formula & theory & remark & n-SBH [eV] \\
\hline
CoZn₁₃/Si(001) interface, with Bi segregation & ML-r2SCAN with HSE06 band edges & this method failed a lab check & 0.41 \\